Estimates for ideal, clean interfaces

estimated r2SCAN+rVV10 run on beryllium(0001) in contact with C49-type hafnium disilicide (111) (remark: this method has passed no lab check, and failed one on pairs that react) finished: W_sep = 2.2 J/m2
estimated r2SCAN+rVV10 run on Cu3Au-type NbIr₃(100)/body-centered cubic molybdenum(110) stack finished: W_sep = 5.8 J/m2
estimated r2SCAN+rVV10 run on body-centered cubic tungsten(100)/rhombohedral copper aluminum oxide (01-12) stack (remark: this method failed a lab check: work of separation) finished: W_sep = 2.2 J/m2
estimated r2SCAN+rVV10 run on hexagonal tantalum diboride (10-12)/rhombohedral RbHoSe₂(10-14) stack (remark: this method failed a lab check: work of separation) finished: W_sep = 1.3 J/m2
estimated r2SCAN+rVV10 run on Fd-3m Fe3O4(100) on P4/nmm ThOSe(001) (remark: this method failed a lab check: work of separation) finished: W_sep = 1 J/m2
estimated r2SCAN+rVV10 run on copper(001) in contact with MnP-type palladium monosilicide (011) (remark: this method has passed no lab check, and failed one on pairs that react) finished: W_sep = 2.8 J/m2
estimated r2SCAN+rVV10 run on fluorite-type PtIn₂(111)/orthorhombic Ru₅Si₃(110) stack finished: W_sep = 2.6 J/m2
estimated r2SCAN+rVV10 run on gold(111) in contact with Li-terminated γ-LiAlO2-type lithium aluminate (101) (remark: this method failed a lab check: a work of adhesion's change between two substrates) finished: W_sep = 0.5 J/m2
estimated r2SCAN+rVV10 run on antimony(0001) in contact with titanium disilicide (001) (C49 type) (remark: this method has passed no lab check, and failed one on pairs that react) finished: W_sep = 0.8 J/m2
estimated r2SCAN+rVV10 run on hexagonal titanium(0001)/silica(110) (I-42d) stack (remark: this method failed a lab check: work of separation) finished: W_sep = 3.1 J/m2
estimated r2SCAN+rVV10 run on orthorhombic SrCaGe(001)/hexagonal molybdenum disulfide (0001) stack finished: W_sep = 0.8 J/m2
estimated r2SCAN+rVV10 run on orthorhombic Zr₃AlN(001)/tetragonal Zr₃GeO₈(101) stack (remark: this method failed a lab check: work of separation) finished: W_sep = 2.9 J/m2